Machine-learning estimates, not calculations

1. Re-terminated ReB2 (0001) (rhenium diboride type) covered by V (110): ML-r2SCAN+rVV10 (remark: this method has passed no lab check, and failed one on pairs that react) ideal work of separation (W_sep) 6.05 J/m^2
2. cubic YPd3 (110)/hexagonal ZnO (11-20) interface: ML-r2SCAN+rVV10 (remark: this method failed a lab check: work of separation) separation work 1.97 J/m^2
3. orthorhombic PdGe (101)/cubic TiN (100) interface: ML-r2SCAN+rVV10 separation work 1.34 J/m^2
4. rhombohedral perovskite LaCuO3 (01-12)/hexagonal Nb3Te4 (10-10) interface: ML-r2SCAN+rVV10 separation work 3.09 J/m^2
5. rhombohedral Sb (0001)/face-centered cubic Pd (111) interface: ML-r2SCAN+rVV10 separation work 2.16 J/m^2
6. body-centered cubic Mo (100)/orthorhombic Ca2Si (100) interface: ML-r2SCAN+rVV10 (remark: this method failed a lab check: work of separation) separation work 2.48 J/m^2
7. cubic ScPtSb (110)/cubic Cu3NbS4 (110) interface: ML-r2SCAN+rVV10 separation work 1.19 J/m^2
8. B2 LiTl (100)/orthorhombic Hf3AlN (010) interface: ML-r2SCAN+rVV10 separation work 2.74 J/m^2
9. cubic CoSi (100)/body-centered cubic W (110) interface: ML-r2SCAN+rVV10 separation work 4.63 J/m^2
10. Pm-3m MgAu(111) on F-43m GaAs(110): ML-r2SCAN+rVV10 (remark: this method failed a lab check: work of separation) separation work 1.12 J/m^2
11. Pm-3m VIr3(111) on P63/mmc Os(10-11): ML-r2SCAN+rVV10 separation work 5.85 J/m^2
12. P4/mmm FePt(001) on R-3c Ga2O3(01-12): ML-r2SCAN+rVV10 (remark: this method failed a lab check: work of separation) separation work 2.3 J/m^2
13. rhombohedral BaGeF6 (01-12)/ferroelectric orthorhombic HfO2 (110) interface: ML-r2SCAN+rVV10 separation work 1.67 J/m^2
14. hexagonal Ti (0001)/loellingite FeAs2 (001) interface: ML-r2SCAN+rVV10 (remark: this method failed a lab check: work of separation) separation work 4.64 J/m^2
15. hexagonal Ti2AlC (0001)/tetragonal Ca2ZnN2 (110) interface: ML-r2SCAN+rVV10 (remark: this method failed a lab check: work of separation) separation work 3.6 J/m^2
16. rhombohedral RbLuSe2 (0001)/trigonal SrZn2P2 (0001) interface: ML-r2SCAN+rVV10 separation work 0.33 J/m^2
17. trigonal Zr5Te6 (10-10)/cubic NiAl (111) interface: ML-r2SCAN+rVV10 separation work 2.38 J/m^2
18. Fm-3m TbTe(100) on P4/mbm YB4(001): ML-r2SCAN+rVV10 separation work 1.88 J/m^2
19. I4/mmm ZrH2(101) on Fdd2 Sr3P4(100): ML-r2SCAN+rVV10 (remark: this method failed a lab check: work of separation) separation work 1.34 J/m^2
20. P63/mmc Ti2AlN(0001) on P4/mmm PdHg(110): ML-r2SCAN+rVV10 separation work 3.69 J/m^2
21. P4/mmm TiAlN2(110) [rock salt (100)] on Pm-3m HfRu(100): ML-r2SCAN+rVV10 separation work 3.23 J/m^2
22. P-3m1 Ta2C(01-11) on Fm-3m LiBr(100): ML-r2SCAN+rVV10 (remark: this method failed a lab check: work of separation) separation work 0.55 J/m^2
23. Fm-3m Cs2TeCl6(110) on C2/m As2Te3(001): ML-r2SCAN+rVV10 separation work 0.22 J/m^2
24. cubic ZnTe (100)/trigonal CaCd2As2 (10-11) interface: ML-r2SCAN+rVV10 separation work 0.52 J/m^2
25. hexagonal Nb2AlC (0001)/tetragonal CdAs2 (100) interface: ML-r2SCAN+rVV10 (remark: this method failed a lab check: work of separation) separation work 3.17 J/m^2
26. face-centered cubic Rh (110)/cubic HfN (100) interface: ML-r2SCAN+rVV10 separation work 3.76 J/m^2
27. orthorhombic CuSbS2 (001)/tetragonal RbN3 (100) interface: ML-r2SCAN+rVV10 separation work 0.4 J/m^2
28. LaInO3 (010) (orthorhombic perovskite type) covered by Os (0001): ML-r2SCAN+rVV10 (remark: this method failed a lab check: a work of adhesion's change between two substrates) ideal work of separation (W_sep) 2.4 J/m^2
29. tetragonal Cr5B3 (112)/rhombohedral RbTbSe2 (0001) interface: ML-r2SCAN+rVV10 (remark: this method failed a lab check: work of separation) separation work 0.72 J/m^2
30. tetragonal PdHg (110)/tetragonal MoB (001) interface: ML-r2SCAN+rVV10 separation work 2.43 J/m^2
31. monoclinic Hf2Te (001)/H-phase Ti2AlN (0001) interface: ML-r2SCAN+rVV10 separation work 2.64 J/m^2
32. orthorhombic LaAsTe (101)/monoclinic NdSe2 (100) interface: ML-r2SCAN+rVV10 separation work 0.63 J/m^2